Surrogate-model predictions

Nb2B3 (111)/KCl (100) junction
functional: ML-estimated r2SCAN+rVV10
remark: this method failed a lab check: work of separation
ideal work of separation (W_sep): 0.63 J m⁻²